La3Gd3Hf2O14 (P-1, #2) | ML-r²SCAN shifted to the HSE06 gap | Δn(589 nm) 0.07
Cs3ScTaVO8 (P-3m1, #164) | ML-r2SCAN | m* of holes parallel to the (001) plane 3.1 mₑ
CrZr2Se4 (C2/m, #12) | ML-r2SCAN | elastic stiffness constant C44 44 GPa
La3GaAl3 (C2/m, #12) | ML-r2SCAN | interband imaginary permittivity ε″ at 1.25 eV 29
Mo8Ge (Fmmm, #69) | ML-r2SCAN | ρλ figure of merit along the worst transport axis 17 ×10⁻¹⁶ Ω m²
Ca10Al2N5 (P4/mmm, #123) | ML-PBEsol | cell volume per atom 21 Å^3/atom
RaSr2Sb2 (P-3m1, #164) | ML-r²SCAN+rVV10 | m* of holes parallel to the (001) plane 2.7 mₑ
CsSrSb (P4/nmm, #129) | ML-r²SCAN+rVV10 | Young's modulus 18 GPa